{"compound": "Fddd Sc2Te3(001) on R-3m KNdTe2(10-14)", "method": "ML-r2SCAN+rVV10 with HSE06 band edges", "remark": "4f levels left out", "valence band discontinuity ΔEv (positive if higher in Sc2Te3) [eV]": 0.63}
{"compound": "Ho2FeB6", "space_group": "Pbam", "method": "ML-r2SCAN", "remark": "4f levels left out", "estimated band gap Eg [eV]": 0.00}
{"compound": "Hf3TiSb2Si2", "space_group": "P3m1, No. 156", "method": "ML-r2SCAN", "compression modulus [GPa]": 120}
{"compound": "amorphous Zn20Ga37Te43", "method": "ML-r2SCAN+rVV10", "remark": "a learned potential made the glass", "energy of formation from the elements [eV atom⁻¹]": -0.30}
{"compound": "W2B on GaAs(001)", "method": "ML-r2SCAN", "interfacial energy [J m-2]": 2.08}
{"compound": "Ce2HfMn6Te8Se4", "space_group": "C2/c, No. 15", "system": "temp. 300 K", "method": "ML-r2SCAN+rVV10", "lattice contribution to thermal conductivity in the isotopically pure limit [W m-1 K-1]": 0.76}
{"compound": "TiICl", "space_group": "Pmn21, No. 31", "method": "ML-r2SCAN+U+rVV10", "formation enthalpy [eV atom⁻¹]": -1.41}
{"compound": "Y12As6P4Pd6Se2S", "space_group": "P2/m", "method": "ML-r2SCAN+rVV10", "G [GPa]": 50}
{"compound": "Pd3V2S8(11-1) slab", "space_group": "Pc, No. 7", "method": "ML-r2SCAN+rVV10", "E_vac − E_VBM [eV]": 5.89}
{"compound": "Hf3In4Bi4", "space_group": "I-42m, No. 121", "method": "ML-r2SCAN", "G [GPa]": 28.2}
{"compound": "amorphous 69.3HfO2-20.9Nb2O5-9.8La2O3 (mol%)", "method": "ML-r2SCAN+rVV10", "remark": "a learned potential made the glass", "volumetric mass density [g/cm^3]": 7.25}
{"compound": "(VH4)2Cu3(PO3F)4", "space_group": "P21/c, No. 14", "method": "ML-HSE06", "estimated band gap Eg [eV]": 3.00}
{"compound": "LaPd5 contact on 4H-SiC(000-1)", "method": "ML-r2SCAN", "interfacial energy [J m-2]": 0.57}
{"compound": "BaMg2As2(10-11) [P-3m1] with a Ta3S2(010) [Aem2] overlayer", "method": "ML-r2SCAN+rVV10", "remark": "this method failed a lab check", "ideal work of separation [J m-2]": 0.43}
{"compound": "Zr2CoRu(101) slab", "space_group": "P4/mmm, No. 123", "method": "ML-r2SCAN", "surface formation energy [J m-2]": 2.33}
{"compound": "Co13Al11", "space_group": "P4/mmm, No. 123", "method": "ML-r2SCAN", "G [GPa]": 125}